| compound | symmetry | theory | result |
|---|---|---|---|
| monoclinic K4Li8U3O15 | Cm, no. 8 | ML-DFT (r2SCAN) | electronic part of the relative permittivity (εel) 3.29 |
| CdSe | P63/mmc | ML-DFT (r2SCAN) | ε_elec from r2SCAN 9.0 |
| rhombohedral CuTiO3 | R-3c, no. 167 | ML-hybrid DFT (HSE06) | electronic part of the relative permittivity (εel) 6.32 |
| rhombohedral KScSe2 | R-3m, no. 166 | ML-DFT (r2SCAN) | ε_elec from r2SCAN 5.76 |
| tetragonal C2SnSi | P-4m2, no. 115 | ML-hybrid DFT (HSE06) | electronic part of the relative permittivity (εel) 7.66 |
| monoclinic AgTiO(VO4) | Cc, no. 9 | ML-DFT (r2SCAN) | electronic part of the relative permittivity (εel) 5.69 |
| monoclinic CsAgNi(AsO4)F | P2_1/c, no. 14 | ML-hybrid DFT (HSE06) | electronic part of the relative permittivity (εel) 3.10 |
| tetragonal Ba7B4S13 | I-4, no. 82 | ML-r²SCAN and r²SCAN+rVV10 | electronic part of the relative permittivity (εel) 4.56 |
| orthorhombic CsMg3H8 | Cmcm, no. 63 | ML-DFT (r2SCAN) | electronic part of the relative permittivity (εel) 3.37 |
| orthorhombic TlCdF3 | Pnma, no. 62 | ML-hybrid DFT (HSE06) | electronic part of the relative permittivity (εel) 3.04 |
| orthorhombic GdInWO6 | Pna2_1, no. 33 | ML-DFT (r2SCAN) | ε_elec from r2SCAN 4.71 |
| triclinic C11H14N4O7 | P-1, no. 2 | ML-hybrid DFT (HSE06) | electronic part of the relative permittivity (εel) 2.82 |
| tetragonal C2O5F2 | P4_12_12, no. 92 | ML-DFT (r2SCAN) | ε_elec from r2SCAN 2.11 |
| monoclinic Mg5Al6O14 | P2/m, no. 10 | ML-hybrid DFT (HSE06) | electronic part of the relative permittivity (εel) 2.87 |
| rhombohedral BaAu3Fe3TiO12 | R3, no. 146 | ML-hybrid DFT (HSE06) | electronic part of the relative permittivity (εel) 6.51 |
| orthorhombic Cs2MoC2O4S5 | Pna2_1, no. 33 | ML-hybrid DFT (HSE06) | electronic part of the relative permittivity (εel) 3.22 |
| EuErNbBO7 | P2/c | ML-hybrid DFT (HSE06) | electronic part of the relative permittivity (εel) 4.12 |
| C10H8O5 | P-1 | ML-hybrid DFT (HSE06) | electronic part of the relative permittivity (εel) 2.91 |
| monoclinic Mg3GaN3 | C2/m, no. 12 | ML-hybrid DFT (HSE06) | electronic part of the relative permittivity (εel) 4.89 |
| GaAl3Sb4 | P31 | ML-r²SCAN and r²SCAN+rVV10 | electronic part of the relative permittivity (εel) 11.2 |
| trigonal Sc5Zn2Cr3Cu6O17 | P-3m1, no. 164 | ML-hybrid DFT (HSE06) | electronic part of the relative permittivity (εel) 4.88 |
| orthorhombic NaCaZnSi2O6F | P2_12_12_1, no. 19 | ML-DFT (r2SCAN) | ε_elec from r2SCAN 2.64 |
| trigonal Zn3H4C3N12 | P31m, no. 157 | ML-DFT (r2SCAN) | electronic part of the relative permittivity (εel) 3.04 |
| Bi2MoO6 | Cmmm | ML-hybrid DFT (HSE06) | electronic part of the relative permittivity (εel) 6.72 |